# Surrogate-model predictions for materials that may not exist (not first-principles results)

ML-r2SCAN+rVV10 shifted to the HSE06 gap gives BaCdTe3S2 (space group P21/c, #14) a refractive index at 589 nm of 3.6.

ML-r2SCAN shifted to the HSE06 gap gives Sr2InAlO5 (space group Cmc21, #36) a refractive index at 589 nm of 1.9.

ML-r2SCAN+rVV10 shifted to the HSE06 gap predicts that BeAl2SnN4 (space group Pmn21, #31) has a refractive index at 589 nm of 2.2.

ML-r2SCAN shifted to the HSE06 gap gives AgCl (space group F-43m) a refractive index at 589 nm of 1.9.

ML-r2SCAN shifted to the HSE06 gap predicts that Sm2Al6Sn3PbS16 (space group Cc, #9) has a refractive index at 589 nm of 2.6.

ML-r2SCAN shifted to the HSE06 gap gives RbNaP3 (space group Pmmn, #59) a refractive index at 589 nm of 2.6.

ML-r2SCAN shifted to the HSE06 gap gives Cs2Tl4O7 (space group P-31m) a refractive index at 589 nm of 2.5.

ML-r2SCAN shifted to the HSE06 gap predicts that K2Sc3P3Se10 (space group C2/c, #15) has a refractive index at 589 nm of 2.9.

ML-r2SCAN+rVV10 shifted to the HSE06 gap gives Rb2Hg3Br8 (space group C2/m, #12) a refractive index at 589 nm of 1.9.

ML-r2SCAN+rVV10 shifted to the HSE06 gap predicts that In2SnO4 (space group C2/c, #15) has a refractive index at 589 nm of 2.5.

ML-r2SCAN shifted to the HSE06 gap gives RaZr4N6 (space group Cmcm) a refractive index at 589 nm of 3.2.

ML-r2SCAN+rVV10 shifted to the HSE06 gap predicts that C18H38Ta4O7 (space group C2) has a refractive index at 589 nm of 1.8.

ML-r2SCAN shifted to the HSE06 gap gives KBa4Li3Tl4O12 (space group P-42m, #111) a refractive index at 589 nm of 2.3.

ML-r2SCAN+U shifted to the HSE06 gap gives K4MgF6 (space group R3, #146) a refractive index at 589 nm of 1.4.

ML-r2SCAN+rVV10 shifted to the HSE06 gap predicts that C13H10O3 (space group P-1, #2) has a refractive index at 589 nm of 1.9.

ML-r2SCAN shifted to the HSE06 gap gives YBiMg2O6 (space group P21212, #18) a refractive index at 589 nm of 2.1.

ML-r2SCAN+rVV10 shifted to the HSE06 gap predicts that Sn8H7NSe3 (space group Pc, #7) has a refractive index at 589 nm of 4.1.

ML-r2SCAN shifted to the HSE06 gap gives Ca5CdWO6F6 (space group P1, #1) a refractive index at 589 nm of 1.8.

ML-r2SCAN+rVV10 shifted to the HSE06 gap predicts that Ca2HgBr6 (space group C2/m, #12) has a refractive index at 589 nm of 2.0.

ML-r2SCAN shifted to the HSE06 gap predicts that CeCu2As2 (space group P-3m1, #164) has a refractive index at 589 nm of 4.4.

ML-r2SCAN+rVV10 shifted to the HSE06 gap gives Be3Cr9CdS16 (space group Aem2, #39) a refractive index at 589 nm of 3.3.

ML-r2SCAN shifted to the HSE06 gap with spin–orbit coupling gives thallium tetrachlorozincate (space group P21/m, #11) a refractive index at 589 nm of 2.0.

ML-r2SCAN shifted to the HSE06 gap gives LaBiO3 (space group Im-3, #204) a refractive index at 589 nm of 2.2.

ML-r2SCAN+U shifted to the HSE06 gap predicts that Ca8Cr3CoOs4O24 (space group P-1) has a refractive index at 589 nm of 2.9.